Crystal  Symmetry  Case  Method  Remark  Result
SrCa3Ge2  Pmc2_1  strontium antisite on the calcium site (SrCa), at the allowed chemical potentials that minimize its formation energy  ML-r2SCAN with HSE06 band edges  further charges may be stable  formation energy with Fermi level in mid gap 0.01 eV
Na2Mn2N12O12·2H2O  P21/c  -  ML-r2SCAN meta-GGA  -  estimated band gap 1.37 eV
a-NiSiP (atomic ratio Ni:Si:P = 58:20:22)  -  -  ML-r2SCAN meta-GGA  a learned potential made the glass  formation energy -0.37 eV/atom
amorphous Hf88Ta12 oxynitride with 55% N  -  -  ML-r2SCAN+rVV10  a learned potential made the glass  Young's modulus 167 GPa
Si-terminated W5Si3(110) covered by Cu(111)  -  -  ML-r2SCAN+rVV10  this method failed a lab check  work of separation 3.04 J/m²
1L PtSe2/Pd(111)  -  -  ML-r2SCAN+rVV10 with HSE06 band edges  this method failed a lab check  electron barrier 1.15 eV
amorphous Si94Co6 oxynitride with 17% N  -  -  ML-r2SCAN+rVV10  a learned potential made the glass  density 2.50 g/cm³
Na2SnTeO6  P-31c  -  ML-r2SCAN meta-GGA  -  formation energy -1.67 eV per atom